Estimates, from a fitted model

ML-estimated E_g [eV]
P61 In1.64Ga0.36Se3: 2.04
Ge0.58Sn0.42Se: 0.95
ordered Cs0.25Na0.75H: 4.58
Tl3NbS4: 2.19
Cs0.16Rb1.84S: 2.88
Tl6Co(TeO5)2: 2.22
MgCS0.1O2.9: 6.26
PrMgPO: 2.17